monoclinic Tl3Sb11 (thallium antimonide) in #8 by ML-DFT-r2SCAN -> shear modulus G 12.6 GPa